# Learned estimates of DFT results for materials that may not exist (not simulated directly)

Calculations on a cubic Ir<sub>2</sub>Ni<sub>5</sub>Pt<sub>2</sub>ThY(210) slab (space group Fm-3m) with ML-r²SCAN yield a work function of 3.89 eV.

Calculations on Cl incorporated on the S sublattice in orthorhombic Cd<sub>4</sub>SSe<sub>3</sub> (space group Pmn2<sub>1</sub>) with ML-HSE06 (remark: further charges may be stable) yield a transition level above valence band (+1/0) of 1.74 eV.

Calculations on ZrGe<sub>2</sub>(001)/AgIn<sub>5</sub>Se<sub>8</sub>(001) with ML-r²SCAN+rVV10 with HSE06 band edges (remark: this method failed a lab check) yield an electron barrier of 0.04 eV.

With ML-HSE06 + SOC, we obtain for GaP/Al0.25Ga0.75As0.875P0.125 on GaAs(001) (remark: this method failed a lab check) a hole barrier from the first layer into the second of -0.09 eV.

Calculations on P-3m1 La2O3(0001) on Pbcn Rh2S3(001), fit 2 with ML-r²SCAN+rVV10 with HSE06 band edges yield a valence offset (film less substrate) of -1.32 eV.

Calculations on hexagonal Mn<sub>3</sub>O<sub>8</sub>Pb<sub>2</sub> (space group P6<sub>3</sub>mc) with ML-r²SCAN+U and HSE06 yield an electronic permittivity of 6.02.

Calculations on the LaOBr(001)/CuInTe<sub>2</sub>(001) interface, coincidence cell 2 with ML-r²SCAN+rVV10 with HSE06 band edges yield a valence offset (film less substrate) of -1.97 eV.

With ML-r²SCAN, we obtain for trigonal LaO<sub>8</sub>RbTe<sub>2</sub> (space group P-3) a bulk modulus of 22.7 GPa.

Calculations on CoRh5Ir6 (space group Immm) with ML-r²SCAN yield a phonon-limited resistivity at 300 K of 20.8 μΩ cm.

With ML-r²SCAN, we obtain for monoclinic O<sub>8</sub>P<sub>2</sub>RbV (space group P2<sub>1</sub>/c) an electronic permittivity of 2.91.

With ML-r²SCAN, we obtain for orthorhombic H<sub>7</sub>C<sub>5</sub>N<sub>2</sub> (space group Cmc2<sub>1</sub>) a static dielectric constant of 3.62.

With ML-r²SCAN, we obtain for Nb3Ir on AlGaN2(000-1) an interface energy of 0.99 J/m².

Calculations on SrY2Cu2Si2 (space group R-3m) with ML-r²SCAN yield an estimated band gap of 0.00 eV.

With ML-r²SCAN, we obtain for a tetragonal AlAuPdPt(110) slab (space group P4mm) a surface energy of 1.43 J/m2.

Calculations on orthorhombic Co<sub>2</sub>Cu<sub>3</sub>NbS<sub>2</sub> (space group Cmm2) with ML-GW (G0W0 from r²SCAN) yield an estimated band gap of 0.22 eV.

With ML-r²SCAN+rVV10, we obtain for Co(0001) on top of fluorite-structured CaF<sub>2</sub>(110) (remark: this method failed a lab check) a work of separation of 0.55 J/m².

Calculations on a hexagonal Os<sub>3</sub>V(10-13) slab (space group P6<sub>3</sub>/mmc) with ML-r²SCAN+rVV10 yield a work function of 4.87 eV.

Calculations on the PbSn<sub>x</sub>Ti<sub>1−x</sub>O<sub>3</sub> (x = 0.25)/PbZrO<sub>3</sub> interface, pseudomorphic on PbHfO<sub>3</sub>(001) with an ML model of a dielectric-dependent hybrid + SOC (remark: this method failed a lab check) yield an electron barrier from the first layer into the second of 1.02 eV.

With ML-r²SCAN, we obtain for monoclinic AgAl<sub>2</sub>Mn<sub>8</sub> (space group C2/m) a formation energy of -0.07 eV/atom.

Calculations on a La<sub>2</sub>O<sub>2</sub>Se(0001)/NdCd(111) stack with ML-r²SCAN+rVV10 (remark: this method failed a lab check) yield a work of separation of 1.27 J/m².

With ML-r²SCAN+rVV10, we obtain for a CrSBr(001)/RuAs<sub>2</sub>(001) stack (remark: this method failed a lab check) a work of separation of 0.48 J/m².

Calculations on cubic Au<sub>4</sub>BiIn<sub>7</sub> (space group P-43m) with ML-r²SCAN yield a plasma frequency of 5.19 eV.

Calculations on a dilute Ti dopant in beta-W with ML-r²SCAN yield a heat of solution from its element of -0.39 eV.

Calculations on monoclinic K<sub>4</sub>O<sub>16</sub>U<sub>3</sub>V<sub>2</sub> (space group P2<sub>1</sub>/c) with ML-r²SCAN yield a formation energy of -2.93 eV/atom.

With ML-HSE06, we obtain for a rhombohedral F<sub>6</sub>PdTi(0001) slab (space group R-3) (from the bulk band edges) an ionization energy of 9.81 eV.

Calculations on the (Zn_Cu + Cu_Zn) defect complex in monoclinic As<sub>2</sub>Cu<sub>2</sub>Zn (space group C2/c) (charge: 0) with ML-r²SCAN yield an energy to exchange two nearby atoms of 0.35 eV.

Calculations on an orthorhombic Al<sub>3</sub>FeMo<sub>2</sub>(110) slab (space group Pmmm) with ML-r²SCAN yield a work function of 4.47 eV.

Calculations on an orthorhombic Cs<sub>2</sub>Pd<sub>3</sub>Se<sub>6</sub>U(101) slab (space group Fmmm) with ML-r²SCAN yield an ionization energy of 4.18 eV.

With ML-HSE06, we obtain for a native Ba interstitial in orthorhombic BaCaSn (space group Pnma) (remark: further charges may be stable) a transition level above valence band (+1/0) of 0.57 eV.

Calculations on the RbNdSe<sub>2</sub>(0001)/Bi<sub>2</sub>Se<sub>3</sub>(0001) interface with ML-r²SCAN+rVV10 with HSE06 band edges (remark: 4f levels left out) yield a valence offset (film less substrate) of 1.19 eV.

With an ML model of a dielectric-dependent hybrid + SOC, we obtain for the SrZrO<sub>3</sub>/BaSnO<sub>3</sub> interface, pseudomorphic on BaSn<sub>0.25</sub>Ti<sub>0.75</sub>O<sub>3</sub>(001) (remark: this method failed a lab check) a hole barrier from the first layer into the second of 0.12 eV.

Calculations on monoclinic Ca<sub>3</sub>InSn<sub>3</sub> (space group P2/m) with ML-r²SCAN+rVV10 yield a bulk modulus of 42.6 GPa.